Estimates, from a fitted model

For each compound: ML-estimated Debye temperature [K]; ML-estimated formation energy [eV/atom]; ML-estimated thermal conductivity [W/(cm K)]
BGeMn, 502, -0.20, 0.112
Eu0.1La0.9FeAsO0.85, 302, -1.9, 0.0297
PdSiSm, 267, -1.0, 0.076
CeSn2, 214, -0.68, 0.106
CdSe0.7Te0.3, 174, -0.66, 0.0306
K2ErAl6Ga2Au6, 240, -0.45, 0.176
SbSeZn, 219, -0.44, 0.0309
BaHgSb2, 173, -0.64, 0.0136
Sb2ScSi, 269, -0.54, 0.210
Sm0.98Zr0.02, 166, -0.03, 0.073
TmRh3C0.46B0.54, 346, -0.74, 0.183
Lu0.75Sm0.25CuAs2 (P4/nmm), 239, -0.8, 0.147
N9YZr6, 595, -1.8, 0.0433
Ru2Sb2Sr, 238, -0.51, 0.166
Fe0.86Ni0.14, 426, 0.00, 0.67
NbRuSi (Ima2), 366, -0.69, 0.061